These calculated values have been blurred a little, so none is exact

Crystal; Case; Theory; Binding energy (positive if they attract) (C_O(-2) + Ta_Hf(0) → C_O–Ta_Hf(-2)) [eV]
m-hafnium dioxide; nearest-neighbor C_O–Ta_Hf pair; approximate HSE06; 0.13